Machine-learning estimates, not calculations

- film of DyH2(111) on Pr(0001): ML-estimated r2SCAN+rVV10 work of separation 1.73 J/m²
- film of ZrN(100) on Mo3Ga(100): ML-estimated r2SCAN+rVV10 work of separation 2.98 J/m²
- film of MgPd(110) on HfSiO4(101): ML-estimated r2SCAN+rVV10 (remark: this method failed a lab check: work of separation) work of separation 1.73 J/m²
- film of LaCu2(0001) on LaPd3(111): ML-estimated r2SCAN+rVV10 work of separation 2.51 J/m²